Surrogate-model predictions

{"formula": "ZrSe₃(001) with a Cu₂SnTe₃(010) overlayer", "xc": "surrogate r2SCAN+rVV10", "remark": "this method failed a lab check: work of separation", "interfacial work of separation [J m-2]": 0.23}
{"formula": "hexagonal Si₃N₄(10-10) with a CsF(100) overlayer", "xc": "surrogate r2SCAN+rVV10", "interfacial work of separation [J m-2]": 1.36}
{"formula": "Ir₃Ge₇(110) with an Ag(110) overlayer", "xc": "surrogate r2SCAN+rVV10", "interfacial work of separation [J m-2]": 1.86}
{"formula": "cubic CdSe(100) with a BP(100) overlayer", "xc": "surrogate r2SCAN+rVV10", "interfacial work of separation [J m-2]": 2.04}
{"formula": "CoSi₂(110) with a LaCu₂(0001) overlayer", "xc": "surrogate r2SCAN+rVV10", "interfacial work of separation [J m-2]": 2.96}
{"formula": "P6/mmm NdGa2(10-12) on I4/mcm Hf2Ge(101)", "xc": "surrogate r2SCAN+rVV10", "interfacial work of separation [J m-2]": 2.53}
{"formula": "Zr₂N₂S(0001) with a LuIr₂(111) overlayer", "xc": "surrogate r2SCAN+rVV10", "remark": "this method failed a lab check: work of separation", "interfacial work of separation [J m-2]": 2.37}
{"formula": "TaS₂(0001) with a TaB₂(0001) overlayer", "xc": "surrogate r2SCAN+rVV10", "interfacial work of separation [J m-2]": 2.81}
{"formula": "P63/mmc Zr3Al3C5(0001) on P63/mcm Ta5N6(0001)", "xc": "surrogate r2SCAN+rVV10", "interfacial work of separation [J m-2]": 2.8}
{"formula": "Fm-3m CeO2(110) on P63mc AlN(10-10)", "xc": "surrogate r2SCAN+rVV10", "interfacial work of separation [J m-2]": 1.86}
{"formula": "I4/mcm Mo5Ge3(101) on I4/mmm TiGa3(112)", "xc": "surrogate r2SCAN+rVV10", "interfacial work of separation [J m-2]": 3.31}
{"formula": "NaCl(100) with a ZrAl₃(101) overlayer", "xc": "surrogate r2SCAN+rVV10", "remark": "this method failed a lab check: work of separation", "interfacial work of separation [J m-2]": 0.31}